# Values estimated by a neural network for possibly hypothetical materials

With ML-r²SCAN, we obtain for K3Ga(BO3)2 (space group P21/c) an electronic dielectric constant of 2.51.
With ML-HSE06, we obtain for Si_Sn in S₂Sn (space group P6₃mc) (remark: further charges may be stable) a (1+/0) charge transition level above the VBM of 0.28 eV.
Calculations on CaCuGaLuO₅ (space group Cm) with ML-r²SCAN yield an average electron effective mass of 1.64 m_0.
With ML-r2SCAN+rVV10 with HSE06 band edges, we obtain for vanadium at the Cu position in AgCdCuSnTe₄ (space group I4̄) (defect formation energy minimized over growth conditions) (remark: further charges may be stable) a defect formation enthalpy with the Fermi energy at midgap of 1.42 eV.